Estimates from a network trained on simulations (not calculations):

With ML-r2SCAN meta-GGA, we obtain for the La-Y-In compound LaY4In5 (P4/mmm, tetragonal) a formation energy of -0.60 eV per atom. Calculations on In2GeTe (I-42d) with ML-GW (G0W0 from r2SCAN) yield a predicted band gap of 0.46 eV. With ML-r2SCAN and r2SCAN+rVV10, we obtain for HfS8Br4O32 (P1, triclinic) a static dielectric constant of 7.6. With ML-r2SCAN+rVV10, we obtain for Mg2GaTe4 (P21/m) a plasma frequency of 2.92 eV. Calculations on the (01-12) surface of Sc2RhSi6 (R-3m) with ML-r2SCAN meta-GGA yield a work function of 4.30 eV. With ML-r2SCAN meta-GGA, we obtain for the (201) surface plane of Pt-Be compound Pt2Be (Cmmm, orthorhombic) a work function of 5.31 eV. With ML-DFT (PBEsol), we obtain for Ra2IrO4 (radium iridium oxide) (I4/mmm, tetragonal) a shear modulus of 49.0 GPa. Calculations on WB2/6H-SiC (000-1) with ML-r2SCAN meta-GGA yield an interface energy of 1.38 J/m². Calculations on Ti on Si's site in Ba2TiSi2O8 (P4bm) with ML-r2SCAN with HSE06 band edges (remark: further charges may be stable) yield a transition level above valence band (0/-1) of 5.27 eV. Calculations on Ra2ScTaO6 (radium scandium tantalum oxide) (Fm-3m, cubic) with ML-r2SCAN meta-GGA yield a predicted band gap of 3.71 eV. With ML-r2SCAN with HSE06's shift, we obtain for amorphous In21Ge6Te55Se18 (remark: a learned potential made the glass; this method failed a lab check) a predicted Tauc gap of 0.79 eV. With ML-r2SCAN+rVV10, we obtain for amorphous Si71Zr29 oxynitride with 16% N (remark: a learned potential made the glass) a Young's modulus of 94 GPa. Calculations on amorphous Zn68Ge17In9Sb6 oxide with ML-r2SCAN+rVV10 (remark: a learned potential made the glass) yield a density of 5.57 g/cm³. Calculations on the In0.9375Ga0.0625As/Al0.5Ga0.5As heterojunction, strained to InP (110) with ML-HSE06 with spin–orbit coupling (remark: this method failed a lab check) yield a hole barrier from the first layer into the second of 0.31 eV. Calculations on the (0001) surface plane of Mn5ZnSb3 (manganese zinc antimonide) (P63/mcm, hexagonal) with ML-RPBE yield an adsorption energy of CO by RPBE of -1.16 eV. Calculations on CaBaAsH (P63mc, hexagonal) with ML-HSE06 hybrid DFT yield a predicted band gap of 2.13 eV.